Machine-learning estimates, not calculations

monoclinic zirconia, defect pair of a carbon-on-oxygen substitution and a tin-on-zirconium substitution by ML-HSE (remark: shallow levels aren't counted) -> E_c − ε(4+/2+) 2.58 eV
silicon, defect pair of a substitutional scandium atom and nitrogen at an interstitial site by surrogate HSE (remark: shallow levels aren't counted) -> E_c − ε(0/−) 0.08 eV
4H-silicon carbide (P63mc), defect pair of an arsenic-on-carbon substitution and a carbon vacancy defect by surrogate HSE (remark: shallow levels aren't counted) -> E_c − ε(2+/+) 2.05 eV
cubic indium oxide, defect pair of a zinc-on-indium substitution and nitrogen at an interstitial site by ML-predicted HSE (remark: shallow levels aren't counted) -> E_c − ε(2+/+) 1.64 eV